Predictions of a model fitted to DFT for possibly hypothetical materials

Zn4Ga4Ag4Te3Se9 (Cm, no. 8) by ML-G0W0 with spin-orbit coupling => estimated energy band gap 1.21 eV
Na2Co(CO3)2 (R-3), neutral Co vacancy, Co-rich by ML-r²SCAN+U => ΔE_f 4.59 eV
β-Al1.25In0.25Ga0.5O3/β-(AlxGa1−x)2O3 (x = 0.75) interface on β-Ga2O3(001) by an ML model of a dielectric-dependent hybrid + SOC (remark: this method failed a lab check) => CBM of β-Al1.5Ga0.5O3 relative to β-Al1.25In0.25Ga0.5O3 0.60 eV
Sc2Si3 (P6/mmm, no. 191) by ML-r²SCAN => compression modulus 100 GPa